These notes report only estimates from a machine-learned model of what the named methods would give, not calculations or measurements. Some random noise has been added.

Using ML-estimated r²SCAN, we find that the interfacial segregation energy for O at an interstitial site at the junction of Y0.8Sr0.2O1.4 and Si(100) (remark: an idealized interface; a learned potential made the glass) is -1.0 eV.
For the interface segregation energy of Sn substituting for Si at the interface between ScAl3 and Si(110) (remark: an idealized interface), ML-estimated r²SCAN yields about -0.3 eV.
Evaluating the work of separation (relaxed, with the impurity staying on whichever surface gives the lower energy) for the Au(111)/SnO2(101) stack with C at 3.7 atoms per nm² between the layers (remark: not checked against measurements) with ML-estimated r²SCAN gives 0.2 J/m².
What does ML-estimated r²SCAN give for the segregation energy (negative when the best interface site is more stable than a site inside the semiconductor) of substitutional Be on the Ge site at the Y5Si3 (Mn5Si3 type)/Ge(100) interface (remark: an idealized interface)? -1.5 eV.
Q: What is the ML-estimated HSE association energy (neutral pair from neutral constituents, energy cost of separating the pair) for a defect pair of interstitial fluorine and interstitial scandium (F_i–Sc_i) in Si? A: about 1.3 eV.
The table lists the ML-estimated HSE binding energy (positive if they attract) (between neutral defects) for Cl on O's site next to interstitial Ag in cubic Sc2O3 (Ia-3) as -0.6 eV.
For Hf at an interstitial site sitting between the Ta film and the SiGe(110) surface (remark: an idealized interface), the segregation energy (negative when the best interface site is more stable than a site inside the semiconductor) expected from ML-estimated r²SCAN is about -3.3 eV.
For the binding energy (positive if they attract) (between neutral defects) of a C dopant on an O site neighboring a P dopant on an O site (CO–PO) in HfO$_2$ (No. 29), ML-estimated HSE yields about 2.6 eV.
If ML-estimated HSE is used for carbon on a lattice site paired with an interstitial aluminum atom in diamond-cubic Ge (Fd-3m), the resulting binding energy (positive if they attract) (between neutral defects) is 1.2 eV.
